fcc Cu(111)/orthorhombic SiSe2(010) interface; ML-r2SCAN+rVV10 (remark: this method failed a lab check); work of separation W_sep: 0.57 J m-2
trigonal CaMg2Bi2(0001)/tetragonal AlInAs2(001) [zincblende (100)] interface; ML-r2SCAN+rVV10 (remark: this method failed a lab check); work of separation W_sep: 1.04 J m-2
trigonal Te(10-10)/C15 HfMo2(110) interface; ML-r2SCAN+rVV10 (remark: this method failed a lab check); work of separation W_sep: 3.35 J m-2
orthorhombic FeAl6(001)/cubic MgAl2O4(100) interface, lattice match 2; ML-r2SCAN+rVV10 (remark: this method failed a lab check); work of separation W_sep: 2.17 J m-2